Machine-learning estimates, not calculations

When the interface between Ba(110) and NaTaO3(010) (orthorhombic perovskite structure) is calculated with ML-r²SCAN+rVV10 (remark: this method failed a lab check: a work of adhesion's change between two substrates), the separation work is 1 J/m^2.